amorphous Ta₀.₆₄Mg₀.₂₈Hf₀.₀₈O₂.₀₄ / ML-r2SCAN with HSE06's shift (remark: a learned potential made the glass; this method failed a lab check) / estimated E_g (Tauc) 4.83 eV